Surrogate-model predictions

Formula & Symmetry & Case & Method & Remark & Result \\
\hline
2H-WSe2 & P63/mmc & Al on W's site next to Ge on W's site & ML-predicted HSE06 & shallow levels aren't counted & transition level ε(2-/-) measured from the VBM 0.58 eV \\
cubic Y2O3 & Ia-3 & Mg on Y's site next to interstitial C & ML-estimated HSE06 & shallow levels aren't counted & transition level ε(3-/2-) measured from the VBM 4.36 eV \\
monoclinic Ga$_{2}$O$_{3}$ & - & calcium–rhenium complex (CaGa–ReGa) & ML-HSE06 & shallow levels aren't counted & transition level ε(2+/3+) measured from the VBM 1.2 eV \\
cubic CeO$_{2}$ & - & aluminum–strontium complex (AlCe–SrCe) & surrogate HSE06 & shallow levels aren't counted & transition level ε(3-/-) measured from the VBM 1.38 eV \\
theta-Al$_{2}$O$_{3}$ & - & titanium–hydrogen complex (Ti$_{Al}$–H$_{i}$) & ML-predicted HSE06 & shallow levels aren't counted & transition level ε(-/0) measured from the VBM 4.94 eV \\
InGaZnO$_{4}$ & P2/m, monoclinic & rhenium–selenium complex (ReZn–SeO), ordered alloy structure & ML-estimated HSE06 & shallow levels aren't counted & transition level ε(+/2+) measured from the VBM 2.6 eV \\
β-SiC & - & gold–potassium complex (Au$_{C}$–K$_{i}$) & ML-HSE06 & shallow levels aren't counted & transition level ε(0/+) measured from the VBM 0.87 eV \\
tetragonal SrTiO3 & I4/mcm & Ge on Sr's site next to interstitial K & surrogate HSE06 & shallow levels aren't counted & transition level ε(-/+) measured from the VBM 3.25 eV \\